# Learned estimates of DFT results for possibly hypothetical materials

ML-HSE06 on a learned potential's paths run on Li2MgSiTe4 [I-42m], Li migration by the vacancy mechanism, charge: 1, path: the easiest finished: barrier height for migration = 0.6 eV
ML-r²SCAN run on HfSiTi6N8 [Fm-3m, no. 225] finished: bulk modulus = 283 GPa
ML-r2SCAN+rVV10 with HSE06 band edges run on CuZn(110) coating on LaAlO3(10−14) finished: n-SBH = 1.6 eV
ML-r²SCAN run on DyLaTl [P6_3mc, no. 186], single La ↔ Tl site swap, charge: 0 finished: energy cost of swapping two nearby atoms = 1.7 eV
ML-r2SCAN+rVV10 run on BaAuAs [P-6m2, no. 187] finished: shear modulus = 35 GPa
ML-DD-RSH-CAM run on RbGaSe3 [P2_1/c, no. 14], vacant selenium site (remark: further charges may be stable) finished: (0/−) level relative to the valence band maximum = 2.5 eV
ML-r2SCAN+rVV10 with HSE06 band edges run on tetragonal CuBSe2(103) grown on hexagonal MoTe2(0001), coincidence cell 2 finished: ΔE_v (CuBSe2 relative to MoTe2) = 0.0 eV
ML-r²SCAN run on TiIrAg [P4/nmm, no. 129] finished: predicted energy band gap = 0.0 eV
ML-r²SCAN run on Ca5As2OS [Cmc2_1, no. 36] finished: static k value = 18
ML-r²SCAN run on Y7InSeO15 [P2/m, no. 10] finished: isotopically pure average lattice thermal conductivity at 300 K (r2SCAN, BTE) = 5 W m-1 K-1
ML-r2SCAN+rVV10 run on a-(In2O3)0.29(ZnO)0.439(SnO2)0.271 (remark: a learned potential made the glass) finished: formation energy per atom (E_form) = -1.7 eV/atom
ML-r2SCAN+rVV10 run on C11H8MnClN3S [Pbcn, no. 60] finished: effective mass (holes) = 12 mₑ
ML-r2SCAN+rVV10 with HSE06 band edges run on monolayer α-In2Se3 (octahedral In down) on As(01-12) (remark: this method failed a lab check) finished: n-SBH = -0.3 eV
ML-r²SCAN run on TiAl6V2Te6W [P3m1, no. 156] finished: bulk modulus = 50 GPa
ML-r2SCAN+U run on Cu2GaCrO4 [P-3m1], (10-10) surface finished: surface energy = 1.1 J m⁻²
ML-r²SCAN run on Li19Ga8C48 [P-3m1, no. 164] finished: predicted energy band gap = 0.0 eV
ML-r2SCAN+rVV10 with HSE06 band edges run on trigonal CaMg2As2(0001) with a tetragonal Ti5Se4(100) overlayer (remark: this method failed a lab check) finished: n-SBH = 1.2 eV
ML-HSE run on In2(TeO3)3 [P6_3/m, no. 176] finished: optical dielectric constant = 3.5
ML-r2SCAN+rVV10 with HSE06 band edges run on Os(0001) coating on TiO2-ended SrTiO3(001) finished: n-SBH = 0.4 eV
ML-r²SCAN run on MgThN2 [R-3m, no. 166] finished: static k value = 46
ML-r²SCAN run on La2Si2O7 [P1, no. 1] finished: formation enthalpy = -3.5 eV/atom
ML-r2SCAN+rVV10 with HSE06 band edges run on Pb(111) coating on BaO(110) finished: n-SBH = 0.6 eV
ML-HSEsol run on PbCu7Al8Te16 [I-4] finished: predicted energy band gap = 0.0 eV
ML-HSE run on AgScV2O7 [P2_1/c, no. 14] finished: formation enthalpy = -2.4 eV/atom